Provenance: each value below was estimated by a machine-learned model emulating the named method, and none was calculated or measured. Some random noise has been added.

This section concerns TiAl(101) on anti-rutile-structured Ti<sub>2</sub>N(101) with 0.81 ML of Cr where the two meet (remark: not checked against measurements), whose work of separation in ML-r²SCAN is 3.93 J/m².
The interfacial work of separation (both surfaces relaxed, impurity retained by the one that binds it more strongly) for the interface between Sn(100) and MoSi-terminated A15-structured Mo<sub>3</sub>Si(001) containing 9.5 atoms/nm² of H (remark: this method has passed no lab check, and failed one on pairs that react), according to ML-r2SCAN+rVV10, is about 0.6 J/m².
ML-r2SCAN+rVV10 work of adhesion (energy per area to part the interface into relaxed surfaces, leaving the impurity where the energy is lower) for a film of Au(001) on rhombohedral MoB2-structured MoB<sub>2</sub>(10-14) with 7.1 B atoms per square nanometre at the interface (remark: this method has passed no lab check, and failed one on pairs that react): 2.6 J/m².
With exchange and correlation described by ML-r2SCAN+rVV10, the relaxed film-substrate work of separation for Pt(001) deposited over 8.8 atoms of Ti per square nanometre on thortveitite-structured Y<sub>2</sub>Si<sub>2</sub>O<sub>7</sub>(110) (remark: this method failed a lab check: a work of adhesion's change between two substrates) is 1.71 J/m².
The relaxed work of separation that ML-r2SCAN+rVV10 assigns to CuPd(110)/delafossite-structured PdCoO<sub>2</sub>(01-12) with O at a dose of 7.7e14 cm^-2 between film and substrate (remark: this method has passed no lab check, and failed one on pairs that react) is 2.2 J/m².
In the ML-r²SCAN description of an interface holding 11.8 atoms/nm² of Cl between Mo(110) and TaN-terminated ε-Fe2N-structured Ta<sub>2</sub>N(11-21) (remark: not checked against measurements), the work of separation (relaxed separated slabs minus the joined interface, per unit area, with the impurity on its preferred side) is about 0.91 J/m².
In this work, the film-substrate work of separation (including relaxation, with the impurity remaining on the surface where it is more stable) for Al<sub>3</sub>Sc(111) on rhombohedral oxyfluoride-structured YOF(0001) with an amount of C equivalent to 1/4 ML between them (remark: this method failed a lab check: a work of adhesion's change between two substrates) at the ML-r2SCAN+rVV10 level is 0.8 J/m².
Checked the ML-r²SCAN interfacial work of separation for the Cd(0001)/B-terminated aluminium diboride-structured ZrB<sub>2</sub>(0001) interface after the addition of O at 0.92 monolayer coverage (remark: not checked against measurements) and got about 0.2 J/m².
When CuAl2-structured Ta<sub>2</sub>B(101) coated with Nb(110), with Si at 0.42 monolayer coverage at the boundary (remark: this method has passed no lab check, and failed one on pairs that react) is treated with ML-r2SCAN+rVV10, the work of separation after relaxation is about 3.9 J/m².
The ML-r²SCAN result for the relaxed separation energy per unit area of the Pd(111)/wurtzite-structured ZnO(10-10) stack with N at a dose of 1.1e15 cm^-2 between the layers (remark: not checked against measurements) is 0.0 J/m².
For Tl(0001)/SiO<sub>2</sub>(001) (α-cristobalite type) with Ti at 9.2 atoms per nm² between film and substrate (remark: this method failed a lab check: a work of adhesion's change between two substrates), we find the ML-r2SCAN+rVV10 work of separation (relaxed separated slabs minus the joined interface, per unit area, with the impurity on its preferred side) to be 1.91 J/m².
According to ML-r²SCAN, the relaxed work of separation (impurity left on the energetically preferred surface) for the Pd(001)/TaN-terminated TaN(10-11) (tungsten carbide type) interface with 1.1e15 B atoms per square centimetre (remark: not checked against measurements) equals 2.5 J/m².
The ML-r²SCAN relaxed work of separation for the Cu(001)/CrB-structured TaB(111) stack with O impurities at 5.5e14 cm⁻² between the layers (remark: not checked against measurements) is 1.52 J/m².
The work of separation after relaxation for CrB-structured TaB(111) coated with Zn(0001), with Mn impurities at 1.4e15 cm⁻² at the boundary (remark: this method has passed no lab check, and failed one on pairs that react), according to ML-r2SCAN+rVV10, is about 3.49 J/m².
The ML-r²SCAN prediction for the work of adhesion (energy per area to part the interface into relaxed surfaces, leaving the impurity where the energy is lower) of a layer of Ag(001) on a substrate of anti-anatase-structured Mo<sub>2</sub>N(001) with a sheet density of 1.1e15 H atoms per cm² sandwiched between them (remark: not checked against measurements) is 1.03 J/m².
In this work, the separation energy per unit area (after relaxation, impurity kept on the side that minimizes the energy) for rock salt-structured ZrN(110) coated with Mo(110), with 9.0 atoms of H per square nanometre at the boundary (remark: not checked against measurements) at the ML-r²SCAN level is about 2.29 J/m².
